Estimates from a network trained on simulations (not calculations).

When LiTl2Rh3F12(0001) (R-3m) (from the bulk band edges) is calculated with ML-hybrid DFT (HSE06), the ionization energy is 6.60 eV.

We ran ML-DFT (r2SCAN) on V5As6 (Cmmm) and found that its phonon-limited resistivity at 300 K is 99 μΩ cm.

When SiPt12 (R-3m) is calculated with ML-DFT (r2SCAN), the predicted band gap is 0.00 eV.

We ran ML-hybrid DFT (HSE06) on a C-on-Se substitution in Zn3In2Ag2HgSe8 (I-42m) (remark: further charges may be stable) and found that its transition level above valence band (0/-1) is 0.44 eV.

We ran ML-DFT (r2SCAN) on CaNi2IrMg2 (Cmmm) and found that its phonon-limited resistivity at 300 K is 16.8 μΩ cm.

We ran ML-r2SCAN+rVV10 on cubic Nb3Sn(100) on an InSe(0001) (P63/mmc) substrate (remark: this method failed a lab check) and found that its work of separation is 1.80 J/m².

When ErSiBO5 (P31) is calculated with ML-r2SCAN+rVV10, the bulk modulus is 171 GPa.

We ran ML-hybrid DFT (HSE06) on YSb2O4Br (P4/mmm) and found that its electronic permittivity is 5.44.